ML-r2SCAN gives Sn3Pt2TiY2 in Amm2 an absorption of a small sphere in water (400 to 700 nm) of 14.0 μm²/μm³.

ML-r2SCAN predicts that Ge3W4Se3S8 in P3 has a gap slope with pressure of -43 meV/GPa.

ML-r2SCAN gives Bi3Ca2SrP3O15 in P-1 a cohesive energy with spin-orbit coupling of 5.12 eV/atom.

ML-r2SCAN+rVV10 predicts that Cr3CaRb3FrBr6Cl6 in R-3 has a Young's modulus of 28.8 GPa.

ML-r2SCAN predicts that RbSrNbO4 in P212121 has a largest shear d of 3.7 pC/N.

ML-r2SCAN gives Ti8AsB4 in I4/m a vibrational free energy (50 K) of 60.7 meV/atom.

ML-r2SCAN gives OsCoRe2 in Cmcm an interband ε2 (3 eV) of 32.4.

ML-r2SCAN gives Sc3Pt8Ag in R3m an elastic constant (C44) of 69.5 GPa.

ML-r2SCAN gives AgBa2Pt in Cmmm a hydrostatic bulk modulus of 31 GPa.

ML-r2SCAN gives Al5NiMnHf in I4mm a colour CIELAB (L*) of 78.3.

ML-r2SCAN predicts that Y3Mg3PtRh2 in P-62m has a resistivity times mean free path of 20.2 ×10⁻¹⁶ Ω m².

ML-r2SCAN+rVV10 gives Sc3BaCa2 in P6/mmm a rms Fermi velocity of 2.17 ×10⁵ m/s.